Surrogate-model predictions

SiC (F-43m), Ba migration by the vacancy mechanism, 3C, on Si's site, paired with a vacancy of Si, charge -2 / ML-estimated r²SCAN / migration barrier: 4.36 eV
ZrO2 (P42/nmc), Ag migration by the interstitial mechanism, tetragonal, charge +1 / surrogate r²SCAN / migration barrier: 1.63 eV
ZnO (P63mc), P migration by the interstitial mechanism, wurtzite, charge -1 / surrogate r²SCAN / migration barrier: 1.14 eV